Estimated by a model fitted to DFT

Formula; Functional; Remark; W_sep [J/m²]
Rh(100) (Fm-3m) on a ScSe(100) (Fm-3m) substrate; ML-estimated r2SCAN+rVV10; -; 2.95
Ca(100) (Fm-3m) on a PtSn(10-10) (P63/mmc) substrate; ML-estimated r2SCAN+rVV10; -; 2.01
Sc2S3(001) (Fddd) on a K2PtS2(001) (Immm) substrate; ML-estimated r2SCAN+rVV10; -; 0.52
Ni2B(110) (I4/mcm) on a SnO2(110) (P42/mnm) substrate; ML-estimated r2SCAN+rVV10; this method failed a lab check: work of separation; 2.04
Pm-3m LaMg(100) on P63/mmc Hf(10-11); ML-estimated r2SCAN+rVV10; -; 2.22
SrHg(111) (Pm-3m) on an YbPd(111) (Pm-3m) substrate; ML-estimated r2SCAN+rVV10; -; 1.81
R-3m Bi3Se4(0001) on F-43m BP(100); ML-estimated r2SCAN+rVV10; this method failed a lab check: work of separation; 1.08
VRh3(100) (Pm-3m) on a Ba3TiS5(001) (I4/mcm) substrate; ML-estimated r2SCAN+rVV10; this method failed a lab check: work of separation; 1.51
CoPt(100) (P4/mmm) on a V3Sn(110) (Pm-3n) substrate; ML-estimated r2SCAN+rVV10; -; 5.69
Ti2N(111) (P42/mnm) on a ZnGa2Se4(100) (I-4) substrate; ML-estimated r2SCAN+rVV10; this method failed a lab check: work of separation; 2.01
NaYS2(0001) (R-3m) on a GaP(111)A (F-43m) substrate; ML-estimated r2SCAN+rVV10; -; 0.7
Cmcm YGe(010) on Pnma Ni3B(010); ML-estimated r2SCAN+rVV10; -; 3.97
P-6m2 LiPd(10-10) on I41/amd Sn(101); ML-estimated r2SCAN+rVV10; -; 2.49
Gd2BiO2(101) (I4/mmm) on a Sr2NI(0001) (R-3m) substrate; ML-estimated r2SCAN+rVV10; this method failed a lab check: work of separation; 0.85
Ni(111) (Fm-3m) on an YSi2(103) (I41/amd) substrate; ML-estimated r2SCAN+rVV10; -; 3.29
P63mc Ru7B3(11-20) on F-43m ScAuSn(110); ML-estimated r2SCAN+rVV10; this method failed a lab check: work of separation; 3.81